Neural-network predictions for materials that may not exist

ML-DFT (r2SCAN) run on Na₃FIn₂ (Fd3̄m, #227) finished: ΔHf = -0.91 eV/atom
ML-DFT (r2SCAN) run on Ba6La3In5Ir (P4mm) finished: ΔHf = -0.46 eV/atom
ML-DFT (r2SCAN) run on Ta₄Ti₅In (P4/mmm, #123) finished: ΔHf = -0.01 eV/atom
ML-DFT (r2SCAN) run on Ni7OsO8 (Fmm2) finished: ΔHf = -0.94 eV/atom